Estimated by a model fitted to DFT

formula; theory; remark; interfacial work of separation [J/m^2]
P42/mnm RuO2(100) on R-3m Bi(01-12); ML-r²SCAN+rVV10; -; 0.97
Ca(111) coating on ZnTiO3(10−14); ML-r²SCAN+rVV10; this method failed a lab check: a work of adhesion's change between two substrates; 1.87